Predictions of a model fitted to DFT for materials that may not exist

Calculations on NaBa4W2N7 (P2/c) with ML-DFT-r2SCAN yield an energy separation between the two highest valence bands of 0.00 eV.